A fitted model's guesses.

[ML-DFT (r2SCAN)] CuPd (P4/mmm): resistivity at 300 K = 3.1 μΩ cm